Machine-learning estimates, not calculations

ML-HSE06 predicts that F in place of one O atom paired with Lu substituting for Si in zircon, ZrSiO4 has a binding energy (positive if they attract) (F_O(-1) + Lu_Si(-1) → F_O–Lu_Si(-2)) of 0.36 eV.